Estimates from a network trained on simulations for possibly hypothetical materials.

a MgCu2 contact to 4H-SiC(000-1) was studied in ML-r2SCAN with HSE06 band edges (remark: this method failed a lab check), where its electron barrier height equals 1.85 eV. a Pd5In3 contact to Ga2AsSb(110) was studied in ML-r2SCAN with HSE06 band edges (remark: this method failed a lab check), where its electron barrier height equals 0.16 eV. a FeAl contact to ZnS(001) was studied in ML-r2SCAN with HSE06 band edges (remark: this method failed a lab check), where its electron barrier height equals 1.06 eV. Within ML-r2SCAN with HSE06 band edges, TiNi3 on ZnO(0001) (remark: this method failed a lab check) is found to have an electron barrier height of -0.70 eV. a Nb3Sn contact to AlP(110) was studied in ML-r2SCAN with HSE06 band edges (remark: this method failed a lab check), where its electron barrier height equals 0.62 eV. Within ML-r2SCAN with HSE06 band edges, RhPb2 on AlGaAs2(001) (remark: this method failed a lab check) is found to have an electron barrier height of 1.05 eV. Within ML-r2SCAN with HSE06 band edges, a ZrN contact to InAlAs2(001) (remark: this method failed a lab check) is found to have an electron barrier height of 0.62 eV. Y3Au2 on c-BN(001) was studied in ML-r2SCAN with HSE06 band edges (remark: this method failed a lab check), where its electron barrier height equals 3.36 eV. Within ML-r2SCAN with HSE06 band edges, a MoRh3 contact to SiGe(110) (remark: this method failed a lab check) is found to have an electron barrier height of 0.77 eV. a TaB2 contact to AlAs(001) was studied in ML-r2SCAN with HSE06 band edges (remark: this method failed a lab check), where its electron barrier height equals 0.73 eV. a ZrOs contact to Ge(111) was studied in ML-r2SCAN with HSE06 band edges (remark: this method failed a lab check), where its electron barrier height equals 0.41 eV. a Rh2P contact to Ga2AsP(001) was studied in ML-r2SCAN with HSE06 band edges (remark: this method failed a lab check), where its electron barrier height equals 1.05 eV.